Machine-learning estimates, not calculations

surrogate r2SCAN+rVV10 run on film of MnIr (112) (P4/mmm) on YCu5 (10-10) (P6/mmm) finished: work of separation = 3.41 J/m²
surrogate r2SCAN+rVV10 run on F-43m BN(110) on Fd-3m Ca2Ta2O7(110) finished: work of separation = 1.05 J/m²
surrogate r2SCAN+rVV10 run on film of CaAg (001) (Cmcm) on CoAl (110) (Pm-3m) finished: work of separation = 2.16 J/m²
surrogate r2SCAN+rVV10 run on film of RuAl (100) (Pm-3m) on MgIn2S4 (100) (Fd-3m) (remark: this method failed a lab check: work of separation) finished: work of separation = 2.93 J/m²
surrogate r2SCAN+rVV10 run on film of Hf5Si3 (10-10) (P63/mcm) on MgAl2O4 (110) (Fd-3m) (remark: this method failed a lab check: work of separation) finished: work of separation = 2.2 J/m²
surrogate r2SCAN+rVV10 run on film of HfC (100) (Fm-3m) on BP (110) (F-43m) (remark: this method failed a lab check: work of separation) finished: work of separation = 1.67 J/m²
surrogate r2SCAN+rVV10 run on film of TiIr3 (100) (Pm-3m) on ZnGa2O4 (100) (Fd-3m) (remark: this method failed a lab check: work of separation) finished: work of separation = 2.81 J/m²
surrogate r2SCAN+rVV10 run on film of K (100) (Im-3m) on ZrO2 (110) (Fm-3m) (remark: this method failed a lab check: work of separation) finished: work of separation = 0.52 J/m²
surrogate r2SCAN+rVV10 run on film of Co2FeSi (111) (Fm-3m) on Ta (100) (Im-3m) finished: work of separation = 5.35 J/m²
surrogate r2SCAN+rVV10 run on film of MoP (10-10) (P-6m2) on Ga3PO7 (11-20) (R3m) (remark: this method failed a lab check: work of separation) finished: work of separation = 1.75 J/m²
surrogate r2SCAN+rVV10 run on film of Zr2Se (110) (Pnnm) on La (111) (Fm-3m) finished: work of separation = 2.19 J/m²
surrogate r2SCAN+rVV10 run on film of Ag2F (10-10) (P-3m1) on NbB (001) (Cmcm) finished: work of separation = 2.93 J/m²
surrogate r2SCAN+rVV10 run on Cmcm BaPd(010) on P42/mnm MoO2(100) finished: work of separation = 1.51 J/m²
surrogate r2SCAN+rVV10 run on film of YZn (100) (Pm-3m) on PbTiO3 (100) (Pm-3m) (remark: this method failed a lab check: work of separation) finished: work of separation = 2.99 J/m²
surrogate r2SCAN+rVV10 run on film of RbDyO2 (10-14) (R-3m) on PrAlO3 (11-20) (R-3c) finished: work of separation = 1.18 J/m²
surrogate r2SCAN+rVV10 run on film of Cu2GeS3 (010) (Cc) on K2O (111) (Fm-3m) finished: work of separation = 0.45 J/m²
surrogate r2SCAN+rVV10 run on film of Pd7Se2 (001) (P21/c) on YMg (110) (Pm-3m) finished: work of separation = 3.65 J/m²
surrogate r2SCAN+rVV10 run on R-3m GeSb2Te4(0001) on Fm-3m CaF2(110) finished: work of separation = 0.26 J/m²
surrogate r2SCAN+rVV10 run on film of LaCuO3 (11-20) (R-3c) on AlN (11-20) (P63mc) (remark: this method failed a lab check: work of separation) finished: work of separation = 2.41 J/m²
surrogate r2SCAN+rVV10 run on film of FeNi (001) (P4/mmm) on V3B2 (201) (P4/mbm) finished: work of separation = 5.34 J/m²
surrogate r2SCAN+rVV10 run on film of WC (11-20) (P-6m2) on TiAl3 (001) (I4/mmm) finished: work of separation = 4.41 J/m²
surrogate r2SCAN+rVV10 run on film of Sc5Ge3 (0001) (P63/mcm) on K2PdCl4 (100) (P4/mmm) (remark: this method failed a lab check: work of separation) finished: work of separation = 1.59 J/m²
surrogate r2SCAN+rVV10 run on film of V2B3 (010) (Cmcm) on ZnGeAs2 (100) (I-42d) (remark: this method failed a lab check: work of separation) finished: work of separation = 2.79 J/m²
surrogate r2SCAN+rVV10 run on film of Sc3InN (111) (Pm-3m) on LaRh2 (111) (Fd-3m) finished: work of separation = 2.71 J/m²
surrogate r2SCAN+rVV10 run on film of Zr3GeO8 (001) (I-42m) on BaSiF6 (10-10) (R-3m) finished: work of separation = 0.53 J/m²
surrogate r2SCAN+rVV10 run on film of Rb2HgO2 (001) (I4/mmm) on Sc2Si2O7 (010) (C2/m) finished: work of separation = 1.01 J/m²
surrogate r2SCAN+rVV10 run on interface between TiN (001) and rutile-type SnO2 (110) (remark: this method failed a lab check: a work of adhesion's change between two substrates) finished: work of separation = 2.06 J/m²
surrogate r2SCAN+rVV10 run on interface between Co (0001) and rock salt-type NbC (001) (remark: this method has passed no lab check, and failed one on pairs that react) finished: work of separation = 3.11 J/m²
surrogate r2SCAN+rVV10 run on film of NbSi2 (0001) (P6222) on PrMg2 (111) (Fd-3m) finished: work of separation = 2.59 J/m²
surrogate r2SCAN+rVV10 run on film of ScPt (110) (Pm-3m) on AlTaO4 (010) (Pbcn) (remark: this method failed a lab check: work of separation) finished: work of separation = 2.08 J/m²
surrogate r2SCAN+rVV10 run on F-43m NiMnSb(100) on P6/mmm YSi2(11-20) finished: work of separation = 2.74 J/m²
surrogate r2SCAN+rVV10 run on film of Hf (10-11) (P63/mmc) on TlBiS2 (10-14) (R-3m) (remark: this method failed a lab check: work of separation) finished: work of separation = 3.23 J/m²